IrSi on AlAs(110) by ML-r2SCAN → interface energy 1.33 J/m²
RhGe/Si (111) metal-semiconductor junction, with segregated In by ML-r2SCAN → interface energy 0.36 J/m²
MgEr/AlGaSb2 (001) metal-semiconductor junction by ML-r2SCAN → interface energy -0.98 J/m²
YNi/Ga2AsP (001) metal-semiconductor junction by ML-r2SCAN → interface energy -1.53 J/m²